# Output of a DFT surrogate for materials that may not exist

When Ge25As16W59 glass is calculated with ML-DFT (r2SCAN) (remark: a learned potential made the glass), the static dielectric constant is 18.
We ran ML-DFT (r2SCAN) on orthorhombic AlCr2KO8 (Fddd, no. 70) and found that its static dielectric constant is 7.
When P63/mmc Zr(0001) on Cmcm InI(010) is calculated with ML-r²SCAN+rVV10 with HSE06 band edges (remark: this method failed a lab check), the electron barrier is 0.6 eV.
We ran ML-DFT (r2SCAN) on rhombohedral Al3Be2Cd11S13Sb3 (R3, no. 146) and found that its electronic permittivity by r2SCAN is 6.5.
When Al0.52Si0.38B0.1O0.991N0.466 glass is calculated with ML-r²SCAN+rVV10 (remark: a learned potential made the glass), the formation energy is -2.4 eV/atom.
When Nb(110) on MoSi2(101) (molybdenum disilicide structure) is calculated with ML-r²SCAN+rVV10 (remark: this method failed a lab check), the work of separation is 4.4 J/m².
We ran ML-r²SCAN+U and HSE06 on Y2Mg9Ni3MoO18 (R-3m) and found that its static dielectric constant is 15.
When bilayer Nb2Te is calculated with ML-r²SCAN+rVV10 (remark: this method failed a lab check), the work of separation is 0.52 J/m².
We ran ML-r²SCAN+rVV10 with HSE06 band edges on Ni on the Sn site in trigonal SnSe2 (stannic selenide) (P-3m1, no. 164) (remark: further charges may be stable) and found that its transition level above valence band (+1/0) is 0.2 eV.
When a Zn monovacancy in monoclinic In2SSe3Zn (P2_1, no. 4) is calculated with ML-DD-RSH-CAM (remark: further charges may be stable), the transition level above valence band (0/-1) is 1.1 eV.
When a (314)-oriented tetragonal Pd13V3 surface (I4/mmm, no. 139) is calculated with ML-RPBE, the adsorption energy of H by RPBE is -0.4 eV.
We ran ML-DFT (r2SCAN) on trigonal BBaCuS7Si2 (P3_1, no. 144) and found that its electron effective mass is 0.8 m_e.
We ran ML-DFT (r2SCAN) on cubic ZnIn2Te4 (zinc indium telluride) (Fd-3m, no. 227) and found that its mean linear thermal expansion at 300 K is 12 ppm/K.
We ran ML-r²SCAN+rVV10 with HSE06 band edges on rubidium chloride (100) deposited on zinc oxide (0001)A and found that its valence offset (film less substrate) is -1.7 eV.
We ran ML-r²SCAN+U on triclinic BiCoO6Sc2 (P-1, no. 2) and found that its bulk modulus is 138 GPa.
We ran ML-r²SCAN+rVV10 with HSE06 band edges on the calcium tungstate (112) (scheelite type)–titanium nitride (001) interface and found that its electron barrier is 0.6 eV.
We ran ML-DFT-PBEsol on triclinic AsLi2 (P-1, no. 2) and found that its resistivity at 300 K is 53 μΩ cm.
We ran ML-r²SCAN with HSE06's shift on 40.8Sc2O3-59.2WO3 glass (mol%) (remark: a learned potential made the glass; this method failed a lab check) and found that its estimated Tauc gap is 4.3 eV.
When monoclinic B3In2 (P2_1/m, no. 11) is calculated with ML-DFT (r2SCAN), the plasma frequency is 5.7 eV.
When cubic Fe2IrPt8 (Im-3m, no. 229) is calculated with ML-DFT (r2SCAN), the plasma frequency is 4.3 eV.
We ran ML-DFT (r2SCAN) on the (001) surface of TiZr4 (C2/m) and found that its surface energy is 1.7 J/m2.
When monoclinic SbSe2 (C2/m, no. 12) is calculated with ML-G0W0 with spin-orbit coupling, the estimated band gap is 1.2 eV.
We ran ML-r²SCAN+rVV10 on CoAl(110) on LiTaO3(10−10) (lithium niobate structure) (remark: this method failed a lab check) and found that its work of separation is 1.2 J/m².
We ran ML-r²SCAN+rVV10 with HSE06 band edges on Ba2NF(10-11) deposited on copper gallium sulfide (101) and found that its valence offset (film less substrate) is 1.0 eV.
When the Hf-terminated strontium hafnate (101) (orthorhombic perovskite type)–rhodium(111) interface is calculated with ML-r²SCAN+rVV10 (remark: this method failed a lab check), the work of separation is 1.7 J/m².
When hafnium disulfide monolayer contacted by chromium(110) is calculated with ML-r²SCAN+rVV10, the unrelaxed work of separation is 2.4 J/m².
We ran ML-r²SCAN+rVV10 on Ge36S12Se52 glass (remark: a learned potential made the glass) and found that its density is 4.1 g/cm³.
When amorphous Ca0.7Be0.3O1 on SiGe is calculated with ML-r²SCAN with hybrid band edges (remark: a learned potential made the glass; this method failed a lab check), the electron barrier is 2.0 eV.
When tetragonal Ga21Ni8Ti28W (P4/mmm, no. 123) is calculated with ML-DFT (r2SCAN), the bulk modulus is 139 GPa.
When orthorhombic Ba2O7Ra2 (Amm2, no. 38) is calculated with ML-hybrid DFT (HSE06), the estimated band gap is 3.9 eV.
When the In0.875Ga0.125As/Al0.75Ga0.25Sb heterojunction, coherently strained to (001)-oriented InAs is calculated with ML-HSE06 + spin-orbit coupling (remark: this method failed a lab check), the electron barrier from the first layer into the second is 1.4 eV.
We ran ML-DFT (r2SCAN) on Zr41Se59 glass (remark: a learned potential made the glass) and found that its static dielectric constant is 21.